hexagonal Ba2CuGa3 in No. 194 by ML-r²SCAN -> L* value 76
tetragonal Sc4Ni4MoRh7 in No. 123 by ML-r²SCAN -> L* value 82
monoclinic Sr2Pt2In in No. 15 by ML-r²SCAN -> L* value 78
La2Os2Zn15 in R-3m by ML-r²SCAN -> L* value 82
orthorhombic LaY4Cu8 in No. 25 by ML-r²SCAN -> L* value 81
Tc5Si3 in P63/mcm by ML-r²SCAN -> L* value 79
monoclinic ScAg2Zn2 in No. 8 by ML-r²SCAN -> L* value 78
monoclinic Zr5Sn2Ge3Te5 in No. 6 by ML-r²SCAN -> L* value 74
cubic ScIrGa in No. 216 by ML-r²SCAN -> L* value 73
La2CuSe2 in C2/m by ML-r²SCAN -> L* value 56
Mg5PtGa4 in P4/mmm by ML-r²SCAN -> L* value 93
orthorhombic Pd2La3 in No. 62 by ML-r²SCAN -> L* value 79
tetragonal Ba2AgAl4Ge3 in No. 115 by ML-r²SCAN -> L* value 78
orthorhombic Mg3Ga6Al in No. 71 by ML-r²SCAN -> L* value 91
orthorhombic Co2NiSn2 in No. 51 by ML-r²SCAN -> L* value 75
tetragonal Y5Ti4 in No. 139 by ML-r²SCAN -> L* value 78
Ho2AuZn16 in R3m by ML-r²SCAN -> L* value 81
Y6GeSe5 in C2/m by ML-r²SCAN -> L* value 49
tetragonal YAuGa3 in No. 119 by ML-r²SCAN -> L* value 80
VCuIrZn in F-43m by ML-r²SCAN -> L* value 81
orthorhombic Ta4CRu3 in No. 47 by ML-r²SCAN -> L* value 78
rhombohedral Ti4Ni3Ga in No. 166 by ML-r²SCAN -> L* value 73
rhombohedral Li6Ni7 in No. 166 by ML-r²SCAN -> L* value 82
orthorhombic Ca2Cu5Sn3 in No. 51 by ML-r²SCAN -> L* value 79